Surrogate-model predictions

Calculations on a Re_Ga substitution next to a Fe atom at an interstitial site in zinc-blende GaSb with surrogate HSE06 (remark: shallow levels aren't counted) yield an energy of the +2/+1 transition below the conduction band bottom of 0.62 eV. Calculations on an interstitial K atom in the first coordination shell of Cd on the Ga sublattice in wurtzite GaN with ML-predicted HSE06 yield a binding energy in the neutral charge state of 3.37 eV. With estimated HSE06, we obtain for the first-neighbour pair formed by Cl at an interstitial site and a single Na atom replacing Ga in β-Ga2O3 in C2/m a charge-conserving binding energy for Na_Ga(-1) + Cl_i(+1) → Na_Ga–Cl_i(0) of 1.38 eV. With ML-HSE06, we obtain for an extra H atom between lattice sites with the As_O substitutional defect as its nearest neighbour in MgO in Fm-3m a neutral binding energy of 4.35 eV. Calculations on substitutional Al on the Si site and C substituting for Si on neighbouring sites in zinc-blende SiGe (an ordered alloy) with surrogate HSE06 yield a binding energy (positive if they attract) (Al_Si(-1) + C_Si(0) → Al_Si–C_Si(-1)) of 0.08 eV. With ML-r2SCAN, we obtain for Ta_Ga bound to a nearest-neighbour Ga vacancy with charge -2 in zinc-blende GaP a kinetic barrier to long-range diffusion of 2.23 eV. With surrogate HSE06, we obtain for the first-neighbour pair formed by one C atom in place of a host O atom and an interstitial Be atom in baddeleyite-type HfO2 (remark: shallow levels aren't counted) a transition level above valence band (+8/+6) of 1.58 eV. Calculations on As on O's site next to interstitial Ni in Si2N2O in Cmc21 with ML-HSE06 yield a complex binding energy with E_F at the conduction band's bottom of -0.21 eV. Calculations on an extra N atom between lattice sites paired with interstitial N at nearest-neighbour distance in monoclinic ZrO2 in P21/c with ML-predicted HSE06 yield an energy lowering upon pairing, N_i(+1) + N_i(+1) → N_i–N_i(+2) of 1.78 eV. With surrogate HSE06, we obtain for a nearest-neighbor pair of a vacancy on the O site and W on the In site in bixbyite In2O3 a pair binding energy for a Fermi level at mid-gap of -1.79 eV. With surrogate HSE06, we obtain for the nearest-neighbour pair of the Ca-on-Si substitution and Te on the N sublattice in β-Si3N4 (remark: shallow levels aren't counted) a ε(-1/-3) referenced to the valence band edge of 5.62 eV. With ML-HSE06, we obtain for O on C's site next to interstitial Li in 4H-SiC (remark: shallow levels aren't counted) an energy of the +1/0 transition above the valence band top of 3.07 eV. Calculations on a complex of an In atom occupying a B site and K substituting for B in cubic BN with surrogate HSE06 yield a E_B (neutral) of 0.98 eV. Calculations on Y_Ti bound to a nearest-neighbour Ti vacancy in TiSi2 in Fddd (C54) with ML-predicted r2SCAN yield a migration barrier of 3.81 eV. With ML-estimated r2SCAN, we obtain for the interstitial Sc atom, q = +3 in ZnTe (zinc-blende) a migration enthalpy of 1.15 eV. With ML-estimated r2SCAN, we obtain for vacancy-mediated Sb_Ge (V_Ge partner) carrying total charge 0 in germanium a migration barrier of 0.79 eV.